# Values estimated by a neural network for possibly hypothetical materials (not first-principles results)

ML-HSE gives Zn3MgAs8F48 (P-1) an electronic permittivity of 1.99.

ML-r²SCAN predicts that BeP2N4 (R-3) has an electronic permittivity by r2SCAN of 4.27.

ML-r²SCAN gives Cr2V3Y3O15 (Cmcm) an electronic permittivity by r2SCAN of 4.81.

ML-r²SCAN predicts that TlNaSb28Te21S22 (R3m) has an electronic permittivity by r2SCAN of 17.9.

ML-r²SCAN gives PbEr2S4 (Pnma) an electronic permittivity of 7.03.

ML-PBEsol+U predicts that TaOI2 (C2/m) has an electronic permittivity of 7.06.

ML-r²SCAN predicts that ZrLuO3 (C2) has an electronic permittivity of 6.92.

ML-HSE gives C24H22N4O8S2 (P-1) an electronic permittivity of 3.00.

ML-r²SCAN predicts that Mg4As2O9 (P2/c) has an electronic permittivity of 3.14.

ML-HSE predicts that Mn4PbO9 (C2/m) has an electronic permittivity of 5.76.

ML-HSE predicts that ZrO(SeO4) (I41) has an electronic permittivity of 3.25.

ML-r2SCANh predicts that Ca2Si2As3P (Pccn) has an electronic permittivity of 8.8.

ML-HSE predicts that LiGe2N3 (Cmc21) has an electronic permittivity of 4.55.

ML-HSE gives Dy8H8Se7S (P-6m2) an electronic permittivity of 7.14.

ML-HSE gives NbVH7N2O5 (P21) an electronic permittivity of 3.19.

ML-r²SCAN gives RbSrBi (P4/nmm) an electronic permittivity by r2SCAN of 6.11.

ML-r2SCAN and PBEsol+U predicts that In2BaTe4 (Cccm) has an electronic permittivity of 7.99.

ML-HSE gives GaNiLu3S7 (P63) an electronic permittivity of 6.46.

ML-r²SCAN gives Ag3AsS3 (Pmn21) an electronic permittivity by r2SCAN of 7.55.

ML-HSE gives Ca3As2O8 (R-3m) an electronic permittivity of 3.16.

ML-HSE predicts that ScGaTe3 (Cc) has an electronic permittivity of 8.6.

ML-r²SCAN gives SnRbF3 (R-3) an electronic permittivity by r2SCAN of 2.52.

ML-HSE predicts that Pb2CdZrO5 (Pnma) has an electronic permittivity of 5.36.

ML-HSE gives AlTlP2 (I-42d) an electronic permittivity of 9.9.

ML-r2SCAN and r2SCAN+rVV10 gives P2Se7 (P-1) an electronic permittivity of 7.18.

ML-r²SCAN predicts that PtAgPS2 (Cmc21) has an electronic permittivity of 14.4.

ML-r2SCAN+U and PBEsol+U gives TaNiSr2O6 (P1) an electronic permittivity of 8.6.

ML-r²SCAN predicts that MgNiSrSi2O7 (P21) has an electronic permittivity by r2SCAN of 2.90.

ML-HSE gives MnSrBaO4 (Pnnm) an electronic permittivity of 5.04.

ML-r2SCAN+U and HSE06 gives V2Al3CaSb2O14 (C2/m) an electronic permittivity of 4.00.

ML-r2SCAN+rVV10 and HSE06 gives SnOF2 (P63/mmc) an electronic permittivity of 2.63.

ML-r²SCAN predicts that RhSc3Na3O8 (R-3m) has an electronic permittivity of 4.43.